Machine-learning estimates, not calculations

When the PrPt$_{2}$(100) [Fd$\bar{3}$m]/BaTiO$_{3}$(100) [P4mm] interface is calculated with surrogate r2SCAN+rVV10 (remark: this method failed a lab check: work of separation), the ideal work of separation (W$_{sep}$) is 2.7 J m⁻².

We ran surrogate r2SCAN+rVV10 on Immm Li2PdO2(001) on Ibam SiSe2(110) and found that its ideal work of separation (W$_{sep}$) is 0.3 J m⁻².

When the ZnS(110) [F$\bar{4}$3m]/CsAu(110) [Pm$\bar{3}$m] interface is calculated with surrogate r2SCAN+rVV10, the ideal work of separation (W$_{sep}$) is 0.4 J m⁻².

We ran surrogate r2SCAN+rVV10 on the IrSi(010) [Pnma]/Mg(10$\bar{1}$0) [P6$_{3}$/mmc] interface and found that its ideal work of separation (W$_{sep}$) is 2.9 J m⁻².

When the CaIn$_{2}$P$_{2}$(0001) [P6$_{3}$/mmc]/ZnSiO$_{3}$(100) [C2/c] interface is calculated with surrogate r2SCAN+rVV10, the ideal work of separation (W$_{sep}$) is 1.2 J m⁻².

When the CoPt(001) [P4/mmm]/DyH$_{2}$(111) [Fm$\bar{3}$m] interface is calculated with surrogate r2SCAN+rVV10, the ideal work of separation (W$_{sep}$) is 2.9 J m⁻².

When the V(110)/ilmenite-structured ZnTiO$_{3}$(0001) interface is calculated with surrogate r2SCAN+rVV10 (remark: this method failed a lab check: a work of adhesion's change between two substrates), the separation work is 2.1 J m⁻².

We ran surrogate r2SCAN+rVV10 on P3221 SiO2(10-10) on P63/mmc Na3Sb(10-10) and found that its ideal work of separation (W$_{sep}$) is 1.3 J m⁻².

We ran surrogate r2SCAN+rVV10 on the Li$_{2}$AgSb(100) [F$\bar{4}$3m]/Ca$_{2}$Ge(100) [Pnma] interface and found that its ideal work of separation (W$_{sep}$) is 1.4 J m⁻².

We ran surrogate r2SCAN+rVV10 on the Nb$_{6}$C$_{5}$(11$\bar{1}$) [C2/m]/Ta$_{2}$C(0001) [P$\bar{3}$m1] interface and found that its ideal work of separation (W$_{sep}$) is 4.3 J m⁻².

When the TiSi$_{2}$(001) [Cmcm]/BaI$_{2}$(001) [Pnma] interface is calculated with surrogate r2SCAN+rVV10 (remark: this method failed a lab check: work of separation), the ideal work of separation (W$_{sep}$) is 0.4 J m⁻².

When Ce(001) on ZnO(10−10) (wurtzite structure) is calculated with surrogate r2SCAN+rVV10 (remark: this method failed a lab check: a work of adhesion's change between two substrates), the separation work is 2.2 J m⁻².

We ran surrogate r2SCAN+rVV10 on the Nb$_{3}$Se$_{4}$(11$\bar{2}$0) [P6$_{3}$/m]/SiO$_{2}$(110) [I$\bar{4}$2d] interface (remark: this method failed a lab check: work of separation) and found that its ideal work of separation (W$_{sep}$) is 1.2 J m⁻².

We ran surrogate r2SCAN+rVV10 on the LaPt$_{2}$(110) [Fd$\bar{3}$m]/LaGaO$_{3}$(100) [Pnma] interface (remark: this method failed a lab check: work of separation) and found that its ideal work of separation (W$_{sep}$) is 2.1 J m⁻².

We ran surrogate r2SCAN+rVV10 on F-43m LuNiSb(100) on Pnma YCuS2(100) and found that its ideal work of separation (W$_{sep}$) is 1.2 J m⁻².

We ran surrogate r2SCAN+rVV10 on the SrZn$_{2}$As$_{2}$(10$\bar{1}$1) [P$\bar{3}$m1]/CaSe(100) [Fm$\bar{3}$m] interface and found that its ideal work of separation (W$_{sep}$) is 0.8 J m⁻².

We ran surrogate r2SCAN+rVV10 on the Al(100) [Fm$\bar{3}$m]/YMg(111) [Pm$\bar{3}$m] interface and found that its ideal work of separation (W$_{sep}$) is 2.3 J m⁻².

We ran surrogate r2SCAN+rVV10 on the ZrSi$_{2}$(010) [Cmcm]/BaI$_{2}$(100) [Pnma] interface (remark: this method failed a lab check: work of separation) and found that its ideal work of separation (W$_{sep}$) is 0.7 J m⁻².

When the CrB(010) [Cmcm]/Na(100) [Im$\bar{3}$m] interface is calculated with surrogate r2SCAN+rVV10, the ideal work of separation (W$_{sep}$) is 1.3 J m⁻².

When the PtGe$_{2}$(010) [Pnnm]/Ir(111) [Fm$\bar{3}$m] interface is calculated with surrogate r2SCAN+rVV10, the ideal work of separation (W$_{sep}$) is 3.3 J m⁻².

We ran surrogate r2SCAN+rVV10 on the Pt(110) [Fm$\bar{3}$m]/YCrO$_{3}$(001) [Pnma] interface (remark: this method failed a lab check: work of separation) and found that its ideal work of separation (W$_{sep}$) is 2.2 J m⁻².

When the NdPt$_{2}$(110) [Fd$\bar{3}$m]/ZrW$_{2}$(110) [Fd$\bar{3}$m] interface is calculated with surrogate r2SCAN+rVV10, the ideal work of separation (W$_{sep}$) is 4.9 J m⁻².

When Fm-3m Co2MnGe(110) on Cmc21 Sr2Nb2O7(010) is calculated with surrogate r2SCAN+rVV10 (remark: this method failed a lab check: work of separation), the ideal work of separation (W$_{sep}$) is 1.3 J m⁻².

When the Sm$_{2}$O$_{2}$S(0001) [P$\bar{3}$m1]/Y$_{2}$Si$_{2}$O$_{7}$(110) [C2/m] interface is calculated with surrogate r2SCAN+rVV10, the ideal work of separation (W$_{sep}$) is 1.7 J m⁻².

When the ScPt(111) [Pm$\bar{3}$m]/BaS$_{3}$(100) [P$\bar{4}$2$_{1}$m] interface is calculated with surrogate r2SCAN+rVV10 (remark: this method failed a lab check: work of separation), the ideal work of separation (W$_{sep}$) is 2.8 J m⁻².

We ran surrogate r2SCAN+rVV10 on P63/mmc Ti2GaC(0001) on Fd-3m YRh2(110) and found that its ideal work of separation (W$_{sep}$) is 4.5 J m⁻².

When R-3m PdCoO2(0001) on Im-3m Cs(110) is calculated with surrogate r2SCAN+rVV10, the ideal work of separation (W$_{sep}$) is 2.4 J m⁻².

When Fm-3m Ag(100) on P-3m1 HfSe2(0001) is calculated with surrogate r2SCAN+rVV10 (remark: this method failed a lab check: work of separation), the ideal work of separation (W$_{sep}$) is 0.8 J m⁻².

We ran surrogate r2SCAN+rVV10 on the ScSe(100) [Fm$\bar{3}$m]/HfSi$_{2}$(010) [Cmcm] interface and found that its ideal work of separation (W$_{sep}$) is 1.9 J m⁻².

When the Sc$_{3}$InN(100) [Pm$\bar{3}$m]/AgYTe$_{2}$(001) [P$\bar{4}$2$_{1}$m] interface is calculated with surrogate r2SCAN+rVV10 (remark: this method failed a lab check: work of separation), the ideal work of separation (W$_{sep}$) is 1.5 J m⁻².

We ran surrogate r2SCAN+rVV10 on the WSi$_{2}$(110) [I4/mmm]/TiGa$_{3}$(101) [I4/mmm] interface and found that its ideal work of separation (W$_{sep}$) is 3.2 J m⁻².

We ran surrogate r2SCAN+rVV10 on F-43m GaAs(110) on R-3m NaRhO2(0001) and found that its ideal work of separation (W$_{sep}$) is 0.6 J m⁻².